Estimates for ideal, clean interfaces

Mn5Si3-type Y5Si3(0001)/rhombohedral Bi3Se4(0001) by surrogate r2SCAN+rVV10 → work of separation (WoS) 2.95 J m⁻²
hexagonal Ti(0001)/orthorhombic OsP2(001) by surrogate r2SCAN+rVV10 (remark: this method failed a lab check: work of separation) → work of separation (WoS) 5.3 J m⁻²
bcc W(111)/cubic CaTe(100) by surrogate r2SCAN+rVV10 (remark: this method failed a lab check: work of separation) → work of separation (WoS) 1.31 J m⁻²
rock-salt ThSe(100)/cubic LaS(100) by surrogate r2SCAN+rVV10 → work of separation (WoS) 1.43 J m⁻²
L12 Ni3Si(111)/ε-GaSe(0001) by surrogate r2SCAN+rVV10 (remark: this method failed a lab check: work of separation) → work of separation (WoS) 0.75 J m⁻²
orthorhombic Cr3C2(001)/rhombohedral B13C2(01-12) by surrogate r2SCAN+rVV10 → work of separation (WoS) 5.52 J m⁻²
cubic Nb3Ge(110)/spinel ZnAl2S4(110) by surrogate r2SCAN+rVV10 (remark: this method failed a lab check: work of separation) → work of separation (WoS) 2.33 J m⁻²
cubic ScAl3(110)/L12 CuAu3(100) by surrogate r2SCAN+rVV10 → work of separation (WoS) 3.15 J m⁻²
Pm-3m MgPd(110) on C2/m Nb2Se(100) by surrogate r2SCAN+rVV10 → work of separation (WoS) 1.82 J m⁻²
fcc Ag(111)/cubic Mo3Ge(110) by surrogate r2SCAN+rVV10 → work of separation (WoS) 2.89 J m⁻²
spinel MgSc2S4(100)/tetragonal BaHI(001) by surrogate r2SCAN+rVV10 → work of separation (WoS) 0.31 J m⁻²
hexagonal Ni3N(0001)/hexagonal HfB2(10-11) by surrogate r2SCAN+rVV10 → work of separation (WoS) 4.62 J m⁻²
I4/mcm W5Si3(110) on Fm-3m La(100) by surrogate r2SCAN+rVV10 → work of separation (WoS) 3.04 J m⁻²
rhombohedral Sb(01-15)/L12 NbIr3(110) by surrogate r2SCAN+rVV10 → work of separation (WoS) 3.1 J m⁻²
Pm-3m TiRe(100) on Cmcm TaB(001) by surrogate r2SCAN+rVV10 → work of separation (WoS) 6.33 J m⁻²
hexagonal Sc5Ge3(10-10)/orthorhombic CaZrO3(001) by surrogate r2SCAN+rVV10 (remark: this method failed a lab check: work of separation) → work of separation (WoS) 2.16 J m⁻²